Approximate values: calculated results with some random noise added.

For the barrier height ΦBn of Bi2GeTe4(0001) with a Sc3InN(100) overlayer (remark: this method failed a lab check: a barrier's change between two metals on one substrate), approximate r2SCAN+rVV10 with HSE06 band edges yields about -0.2 eV.
Our approximate HSE06 estimate of the association energy for neutral pair from neutral constituents (positive = bound) for B on Si's site next to C on O's site in α-quartz SiO2 (P3221) is 3.51 eV.
The ΔEv (GaS relative to SrFI) for a vertical SrFI/GaS heterostructure of monolayers (remark: this method failed a lab check: barrier for holes), according to approximate r2SCAN+rVV10 with HSE06 band edges, is 0.5 eV.
The approximate HSE06 value of the donor level (0/+1) above Ev for O on the C site next to Ga on the Si site in 4H-silicon carbide (#186) is about 3.12 eV.
Approximate HSE06 impurity segregation energy (interface minus bulk AlAs) for In_Al or In_Ga at the AlAs/GaAs(001) interface (areal density 1.56 × 10¹⁴ cm⁻²): about 0.0 eV.
